Approximate values from a learned model for real and hypothetical materials.

When HfO₂–Al₂O₃–BaO glass (78 mol% HfO₂, 13 mol% Al₂O₃, 9 mol% BaO) is calculated with ML-r2SCAN (remark: a learned potential made the glass), the static dielectric constant is 16.0. When amorphous Zr37Hf34Si29 oxide is calculated with ML-r2SCAN (remark: a learned potential made the glass), the static dielectric constant is 14.5. We ran ML-r2SCAN on Mg₂₉As₄₈S₂₃ glass (at.%) (remark: a learned potential made the glass) and found that its static dielectric constant is 12.9. We ran ML-r2SCAN on Ta₅₄Ti₁₃C₁₉H₁₄ glass (at.%, mass density 1.457 g cm⁻³) (remark: a learned potential made the glass) and found that its static dielectric constant is 15.8.